Machine-learning estimates, not calculations

Crystal & Functional & Remark & Work of separation [J/m²] \\
\hline
RuO2(100) [P4_2/mnm] on AgYTe2(100) [P-42_1m] & surrogate r2SCAN+rVV10 & this method failed a lab check: work of separation & 1.39 \\
YMg(100) [Pm-3m] on Cs2S3(010) [Cmc2_1] & surrogate r2SCAN+rVV10 & this method failed a lab check: work of separation & 2.69 \\